Estimated by a model fitted to DFT

Yb(110)/NdTe(100) interface by ML-estimated r2SCAN+rVV10 → ideal work of separation 1.03 J m⁻²
V$_{2}$AlC(0001)/SnO(001) interface by ML-estimated r2SCAN+rVV10 (remark: this method failed a lab check: work of separation) → ideal work of separation 1.81 J m⁻²
BaAg$_{5}$(10$\bar{1}$0)/NaH(100) interface by ML-estimated r2SCAN+rVV10 (remark: this method failed a lab check: work of separation) → ideal work of separation 0.59 J m⁻²
KMgF$_{3}$(100)/KN$_{3}$(112) interface by ML-estimated r2SCAN+rVV10 → ideal work of separation 0.5 J m⁻²
Pnma LaGaO3(100) on Pna21 ZnGeN2(010) by ML-estimated r2SCAN+rVV10 → ideal work of separation 1.74 J m⁻²
AuSn$_{4}$(010)/YSe(100) interface by ML-estimated r2SCAN+rVV10 → ideal work of separation 1.28 J m⁻²
P63/mmc YCuO2(10-10) on R-3m MgAl2Se4(0001) by ML-estimated r2SCAN+rVV10 → ideal work of separation 0.34 J m⁻²
F-43m InP(110) on R-3m BaSiF6(11-20) by ML-estimated r2SCAN+rVV10 → ideal work of separation 0.24 J m⁻²
NbB$_{2}$(11$\bar{2}$0)/ZnO(11$\bar{2}$0) interface by ML-estimated r2SCAN+rVV10 (remark: this method failed a lab check: work of separation) → ideal work of separation 2.47 J m⁻²
AcH$_{2}$(110)/Ta$_{3}$Al$_{2}$C(110) interface by ML-estimated r2SCAN+rVV10 → ideal work of separation 1.97 J m⁻²
I-42d AgAlTe2(101) on F-43m TmNiSb(110) by ML-estimated r2SCAN+rVV10 → ideal work of separation 1.26 J m⁻²
Li(111)/ScSb(100) interface by ML-estimated r2SCAN+rVV10 → ideal work of separation 1.3 J m⁻²